Estimated by a model fitted to DFT

Crystal	System	Method	Energy barrier for diffusion (excluding formation) [eV]
wurtzite ZnO	Lu in interstitial configuration [+3]	ML-estimated r2SCAN	1.14